Machine-learning estimates, not calculations

ML-predicted HSE06 predicts that the 1NN complex of an extra F atom between lattice sites with Nb substituting for Hf in monoclinic HfO2 has a Fermi-level-dependent binding energy at mid-gap of 0.35 eV.